Surrogate-model predictions

P6/mmm MgB2(10-10) deposited on P-3m1 MgI2(0001) / surrogate r²SCAN+rVV10 (remark: this method failed a lab check: work of separation) / interface separation energy: 0.36 J m⁻²
Li(110) bonded to orthorhombic perovskite-type NaTaO3(010) / surrogate r²SCAN+rVV10 (remark: this method failed a lab check: a work of adhesion's change between two substrates) / work of interfacial separation per unit area: 1 J m⁻²
I4/mcm Fe2B(101) on Pnma NiGe(001) / surrogate r²SCAN+rVV10 / interface separation energy: 3.29 J m⁻²
I4_1/a CaMoO4(112) deposited on R-3c ZnCO3(10-14) / surrogate r²SCAN+rVV10 / interface separation energy: 0.62 J m⁻²
R-3 Ba2BiSbO6(10-11) deposited on R-3 CaPtF6(01-12) / surrogate r²SCAN+rVV10 / interface separation energy: 0.67 J m⁻²
Fm-3m LaSe(100) deposited on P6_3/mmc Nb4AlC3(0001) / surrogate r²SCAN+rVV10 / interface separation energy: 1.84 J m⁻²
Cmcm ZrGe2(021) on I41/amd Sn(110) / surrogate r²SCAN+rVV10 / interface separation energy: 1.37 J m⁻²
P-3m1 PtSe2(0001) on P-3m1 SrMg2As2(0001) / surrogate r²SCAN+rVV10 (remark: this method failed a lab check: work of separation) / interface separation energy: 0.53 J m⁻²
I4/mcm Co2B(110) on P-3m1 SrMg2N2(0001) / surrogate r²SCAN+rVV10 (remark: this method failed a lab check: work of separation) / interface separation energy: 1.84 J m⁻²
P-3m1 Rb2PtC2(10-10) deposited on P-3m1 La2O3(01-11) / surrogate r²SCAN+rVV10 / interface separation energy: 0.24 J m⁻²
I4/mcm Hf2Si(101) deposited on P4/mmm BaNb4O6(100) / surrogate r²SCAN+rVV10 / interface separation energy: 3.02 J m⁻²
I4/mmm Pt2Si(112) deposited on Fm-3m Cu(100) / surrogate r²SCAN+rVV10 / interface separation energy: 3.13 J m⁻²
R-3m Ba3P2O8(0001) deposited on Cmc2_1 Zn2PN3(100) / surrogate r²SCAN+rVV10 / interface separation energy: 0.68 J m⁻²
Pm-3m TiIr3(100) deposited on Fd-3m YPt2(100) / surrogate r²SCAN+rVV10 / interface separation energy: 4.45 J m⁻²
Ama2 Sr2GeSe4(100) deposited on P2_1/c As2Se3(010) / surrogate r²SCAN+rVV10 / interface separation energy: 0.4 J m⁻²
P6_3/mmc Re(10-10) deposited on P4/mcc NbTe4(111) / surrogate r²SCAN+rVV10 / interface separation energy: 2.8 J m⁻²
I4/mmm ZrH2(112) deposited on I4/m Ba2CaWO6(112) / surrogate r²SCAN+rVV10 (remark: this method failed a lab check: work of separation) / interface separation energy: 2.07 J m⁻²
P63/mcm Ta5N6(0001) on P3121 AlAsO4(0001) / surrogate r²SCAN+rVV10 (remark: this method failed a lab check: work of separation) / interface separation energy: 4.2 J m⁻²
P6_3/mmc Ti(10-10) deposited on P6_3/mmc Ti2AlN(10-10) / surrogate r²SCAN+rVV10 / interface separation energy: 3.15 J m⁻²
RuAl(110) on Ti-ended Ti2SnC(0001) (211 MAX structure) / surrogate r²SCAN+rVV10 (remark: this method has passed no lab check, and failed one on pairs that react) / work of interfacial separation per unit area: 4.88 J m⁻²
Fd-3m ScNi2(110) on P2/c ZnWO4(010) / surrogate r²SCAN+rVV10 (remark: this method failed a lab check: work of separation) / interface separation energy: 2.08 J m⁻²
P6/mmm LaZn5(10-10) deposited on Fdd2 Y3Ge5(010) / surrogate r²SCAN+rVV10 / interface separation energy: 1.96 J m⁻²
P6_3/mmc MoSe2(0001) deposited on P2_1/c XeF4(10-2) / surrogate r²SCAN+rVV10 / interface separation energy: 0.25 J m⁻²
P21/c MoO2(010) on I4/mmm Na2HgO2(110) / surrogate r²SCAN+rVV10 (remark: this method failed a lab check: work of separation) / interface separation energy: 0.51 J m⁻²